crystal	theory	remark	static dielectric constant
amorphous Hf20.9La17.1O50.8N11.2	ML-r²SCAN	a learned potential made the glass	23.3
amorphous Si25.3Ba19.1O27.8N27.8	ML-r²SCAN	a learned potential made the glass	12.4
amorphous Ti83Zn17 oxide	ML-r²SCAN	a learned potential made the glass	29.7
amorphous Si48Mg30La22 oxide	ML-r²SCAN	a learned potential made the glass	10.3
amorphous Sn-Ge-Se (29 at.% Ge and 9 at.% Se, balance Sn)	ML-r²SCAN	a learned potential made the glass	29.1
amorphous Ge89Mg11 oxide	ML-r²SCAN	a learned potential made the glass	6.65
amorphous Si-La-C (12 at.% La and 10 at.% C, balance Si, density 2.203 g/cm³)	ML-r²SCAN	a learned potential made the glass	18.3
amorphous aluminum hafnium strontium oxide (Al0.61Hf0.28Sr0.11O1.585)	ML-r²SCAN	a learned potential made the glass	11.8
amorphous tantalum germanium bismuth oxide (Ta0.69Ge0.2Bi0.11O2.29)	ML-r²SCAN	a learned potential made the glass	16.7
amorphous Si18As6Se76	ML-r²SCAN	a learned potential made the glass	6.87
amorphous Se-Ge-In (18 at.% Ge and 10 at.% In, balance Se)	ML-r²SCAN	a learned potential made the glass	10.5
amorphous silicon strontium tantalum zirconium oxide (Si0.6Sr0.31Ta0.06Zr0.03O1.72)	ML-r²SCAN	a learned potential made the glass	8.0
amorphous Bi55Zr38Co7 oxide	ML-r²SCAN	a learned potential made the glass	24.7
amorphous Ge32.4B3.9P2.3O31.3N30.1	ML-r²SCAN	a learned potential made the glass	8.9
amorphous Al-Hf-Sr-O (cation ratio Al:Hf:Sr = 80:13:7)	ML-r²SCAN	a learned potential made the glass	10.1
amorphous S-Ti (23 at.% Ti, balance S)	ML-r²SCAN	a learned potential made the glass	14.3